Estimates only: a machine-learned model predicted what each named method would give, and no value below is a calculation or measurement. Some random noise has been added.

The value we adopt for the ML-estimated r²SCAN best-site segregation energy (interface minus semiconductor interior) of interstitial carbon at the Tl (hcp)/Ge(111) interface (remark: an idealized interface) is -1.1 eV.
For the complex formed by an Ag substitutional and vanadium at an interstitial site in diamond cubic silicon (Fd-3m), we find the ML-estimated HSE binding energy for neutral defects (isolated defects minus complex) to be 1.98 eV.
The short answer is that the ML-estimated r²SCAN segregation energy (minimum dopant energy over interface sites minus its energy within the semiconductor) for the Sb_Si substitutional defect at the interface of SiGe(001) with an overlayer of CoSi2 (remark: an idealized interface) is -0.8 eV.
With exchange and correlation described by ML-estimated r2SCAN+rVV10, the interfacial work of separation (both surfaces relaxed, impurity retained by the one that binds it more strongly) for a film of Au(111) on Mo-terminated MoB2(0001) with a sheet density of 5.5e14 sulfur atoms per cm² at the interface (remark: this method has passed no lab check, and failed one on pairs that react) is 0.87 J/m^2.
When a sodium substitutional on beryllium complexed with a carbon substitutional on oxygen in bromellite (BeO) is treated with ML-estimated HSE, the pairing energy (neutral pair from neutral constituents, energy cost of separating the pair) is 1.6 eV.
Next is the interface between Ir(111) and CeO2(111) containing 9.0e14 atoms/cm² of boron (remark: this method failed a lab check: a work of adhesion's change between two substrates), where ML-estimated r2SCAN+rVV10 puts the work of separation (relaxed separated slabs minus the joined interface, per unit area, with the impurity on its preferred side) at about 3.40 J/m^2.
With exchange and correlation described by ML-estimated HSE, the binding energy (positive if they attract) (between neutral defects) for a nearest-neighbor Cr_i–Ti_i pair in rutile tin(IV) oxide is 0.68 eV.
